Approximate values from a learned model for real and hypothetical materials (not calculations):

We ran ML-r2SCAN meta-GGA on SrZn2MoN4 [No. 31] and found that its modulus of rigidity (G) is 44 GPa.
We ran ML-HSE06 hybrid DFT on Se on Bi's site in KBaBi [P63/mmc] (remark: further charges may be stable) and found that its (−1/0) acceptor level above the valence band is 1.0 eV.
When Fe4SiO8 [No. 167] is calculated with ML-r2SCAN meta-GGA (remark: without LO-TO splitting), the highest phonon wavenumber at q = 0 (without LO–TO splitting) is 807 cm^-1.
When melt-quenched amorphous silicon yttrium aluminum oxide (Si0.43Y0.31Al0.26O1.715) is calculated with ML-r2SCAN meta-GGA (remark: a learned potential made the glass), the ε(0) is 9.
When orthorhombic BaPdS2(110) covered by hexagonal BeO(10-10) is calculated with ML-r²SCAN+rVV10 (remark: this method failed a lab check), the separation work is 0.5 J m-2.
We ran ML-r²SCAN+rVV10 on RbSbTeSe [No. 1] and found that its estimated energy band gap is 1.2 eV.
We ran ML-r2SCAN meta-GGA on SiO2/HfO2 (amorphous, oxide dipole layer with Tc/In = 75/25) (remark: a learned potential made the glass; this method failed a lab check; the HfO2 is largely crystalline) and found that its threshold voltage shift is -0.18 V.
When SrCa3Zr8As4 [P4/mmm] is calculated with ML-r2SCAN meta-GGA, the E_f is -0.7 eV/atom.